cesium magnesium sulfide (Cs2Mg3S4) (Ibam) was studied in ML-r2SCAN+rVV10 shifted to the HSE06 gap, where its photon energy hν at the 10 per micron onset of direct absorption equals 5.31 eV.

Within ML-r2SCAN, LuV30C30H (R-3) is found to have an atomization energy per atom of 6.58 eV/atom.

Within ML-r2SCAN, HoPtBi intermetallic (F-43m) is found to have a C_abs/V of a small sphere in water (700–1350 nm) of 2.47 μm²/μm³.

Within ML-r2SCAN, MgGa4Rh5 intermetallic (P4/mmm) is found to have an ε2^inter(2 eV) of 16.5.

the cubic Pd13Te3(100)/tetragonal Mo2N(001) interface, coincidence cell 4 was studied in ML-r2SCAN+rVV10, where its contact potential difference Φ(Pd13Te3) − Φ(Mo2N) equals 1.05 eV.

Within ML-r2SCAN+U shifted to the HSE06 gap, rubidium chromium vanadium oxide (RbCrV2O7) (P2/c) is found to have a Δn at 589 nm of 0.202.

CsNa7U2S10 (I4/m) was studied in ML-HSE06, where its predicted spin-orbit-corrected direct band-gap energy equals 1.89 eV.

Within ML-r2SCAN, ReGe18(NH)9(NH2)N20 (P1) is found to have a predicted minimum direct band gap of 1.06 eV.

Within ML-r2SCAN, Ba4Sr2Co3Sb3O18 (Fm-3m) is found to have a sub-bandgap reflectance of 0.166.

Within ML-r2SCAN, AuZn4 intermetallic (I4/m) is found to have a plasmonic FOM (−Re ε/Im ε) at 633 nm of 1.54.

Within ML-r2SCAN, strontium iridium antimonide (SrIrSb3) (I4mm) is found to have a largest phonon frequency in the Brillouin zone of 198 1/cm.

Within ML-r2SCAN+rVV10 shifted to the HSE06 gap, barium tin arsenide (Ba4SnAs4) (P-43n) is found to have a static index of refraction (electronic only) of 2.96.

Within ML-r2SCAN+rVV10, the hexagonal NbSe2(0001)/orthorhombic PtSi(101) interface, coincidence cell 3 is found to have a contact potential difference Φ(NbSe2) − Φ(PtSi) of 0.68 eV.

ScZr2Ir9 intermetallic (P4/mmm) was studied in ML-r2SCAN, where its rms Fermi velocity ⟨v_F²⟩^(1/2) equals 4.56 ×10⁵ m/s.

Within ML-r2SCAN, copper cobalt sulfide (Cu3CoS4) (P-43m) is found to have a ρλ of 26.9 ×10⁻¹⁶ Ω m².

La3YGeC3O12F4 (P-1) was studied in ML-r2SCAN shifted to the HSE06 gap + spin-orbit coupling, where its Δn at 589 nm equals 0.100.

Within ML-r2SCAN with HSE06 band edges, substitutional N on the Se site (NSe) in Mg5CdSe3S3 (C2) (under the most favorable growth conditions for the defect) (remark: further charges may be stable) is found to have a formation energy E_f of the defect with charge +1 for a Fermi level at the top of the valence band of 3.01 eV.

Within ML-r2SCAN, Ba6Au5Ag intermetallic (Cmmm) is found to have an rms Fermi velocity ⟨v_F²⟩^(1/2) of 5.59 ×10⁵ m/s.

Rb8GeS6 (I-4c2) was studied in ML-r2SCAN, where its electron density-of-states effective mass equals 0.42 m0.

Within ML-r2SCAN, SrMg3Zn2 intermetallic (Immm) is found to have a Young's modulus of 53 GPa.

calcium cobalt boride (CaCo4B4) (P4_2/n) was studied in ML-r2SCAN, where its ε2^inter(3 eV) equals 11.6.

Within ML-r2SCAN, calcium vanadium manganese arsenide (CaVMn2As4) (P2/m) is found to have a logarithmic derivative of the magnetic moment with respect to volume of 0.66.

Within ML-HSE06, cesium potassium indium antimonide (CsKInSb2) (Cmcm) is found to have a predicted Eg^SOC of 0.74 eV.

Cu3Te17IrPd15 (C2/m) was studied in ML-r2SCAN+rVV10, where its reflectance at a wavelength of 450 nm equals 51.0 %.